Estimates, from a fitted model

ML-estimated formation enthalpy [eV/atom]:
CaCrSe4 -0.94
Cl7K5Na2 -2.23
AsPd -0.40
HN3 0.43
BrInS -0.90
La2P6SbScZn6 -0.81
AlBr -0.88
O8Si3Zn2 -2.74
Cl24Cs8NaTe3Y -1.71
Ag4MgS3 -0.47
FeIn2O4 -1.79
Ga5O12Yb3 -2.86
AuF7S -1.50
FGd -2.88
AlAgCl4 -1.46
Li2Mn0.97Ru0.03O3 -2.13
ZnHg -0.02
ordered Cd0.5Zn0.5O -1.52
MoN3Na3 -0.47
LiBrO3 -0.74
C2MgO6Sr -2.43
CoFSe -1.20
Co2O3 -1.27
MgWS4 -0.86